Machine-learning estimates, not calculations

We ran estimated r2SCAN+rVV10 on the NbIr3(111)/VTc(100) interface and found that its work of separation (WoS) is 5.35 J m-2.
When the TbMg(110)/NiSi3P4(101) interface is calculated with estimated r2SCAN+rVV10 (remark: this method failed a lab check: work of separation), the work of separation (WoS) is 2.6 J m-2.